Machine-learning estimates, not calculations

Al(110) (Fm-3m)/Ag2SO4(001) (Fddd) | estimated r²SCAN+rVV10 (remark: this method failed a lab check: work of separation) | work of separation: 1.9 J/m2
HoTl(110) (Pm-3m)/WB(001) (I41/amd) | estimated r²SCAN+rVV10 | work of separation: 2.9 J/m2
Fm-3m La(111) on R-3m Ca2AsI(0001) | estimated r²SCAN+rVV10 (remark: this method failed a lab check: work of separation) | work of separation: 0.5 J/m2
Ti2AlC(0001) (P63/mmc)/TaB(010) (Cmcm) | estimated r²SCAN+rVV10 | work of separation: 5.4 J/m2